According to ML-r2SCAN+U, NiP2TeO8 (P1, triclinic) has a largest magnetic moment from the spin density integrated over an atomic sphere of 1.75 μ_B. According to ML-r2SCAN+U, LaMn3Ho4O12 (Im-3) (remark: 4f moments left out) has a largest magnetic moment from the spin density integrated over an atomic sphere of 3.46 μ_B.